K$_{2}$CuZn$_{2}$P$_{3}$ in P6$_{3}$/mmc, evaluated at temperature T = 300 K by ML-DFT (r2SCAN) => lattice thermal conductivity κ$_{pure}$ of isotopically pure material 4.1 W/mK
Hf(0001) on a SnO(001) substrate by ML-r²SCAN+rVV10 (remark: this method failed a lab check) => work of separation (WoS) 1.55 J/m²
amorphous C30Ge70 by ML-r²SCAN with HSE06's shift (remark: a learned potential made the glass; this method failed a lab check) => estimated optical gap E$_{opt}$ from Tauc extrapolation 1.12 eV
Pt2Au in P-3m1, (0001) surface by ML-DFT (r2SCAN) => WF 5.47 eV
Nb3Au on amorphous Al2O3 by ML-DFT (r2SCAN) (remark: a learned potential made the glass; this method failed a lab check) => metal gate effective work function 4.07 eV
Li2PdCo in P1 by ML-r²SCAN+rVV10 => K$_{0}$ 68 GPa
K$_{4}$Ag$_{8}$Ga in C2/m, (001) face by ML-DFT (r2SCAN) => specific surface energy 0.38 J/m²
Cs2AcNpSe4 in P2/m by ML-r²SCAN+rVV10 => m$_{e}$* 0.51 m0
GaN(10$\bar{1}$0)–Pd$_{2}$Si interface by ML-DFT (r2SCAN) => areal energy density of the interface 1.64 J/m²
a-Si-Al-Y-O (cation ratio Si:Al:Y = 72:19:9) by ML-DFT (r2SCAN) (remark: a learned potential made the glass) => energy of formation -3.02 eV atom⁻¹
Pd3B on Cd2SeTe(110) by ML-DFT (r2SCAN) => areal energy density of the interface 0.59 J/m²
tetragonal Ga$_{2}$AsP(100) [zincblende (110)] with a tetragonal TbPO$_{4}$(110) overlayer by ML-r²SCAN+rVV10 with HSE06 band edges (remark: 4f levels left out) => valence band lineup (TbPO$_{4}$ measured from Ga$_{2}$AsP) -4.06 eV